Crystal  Space group  Theory  Shear modulus [GPa]
LiMo7O8  Cmmm  ML-r2SCAN meta-GGA  92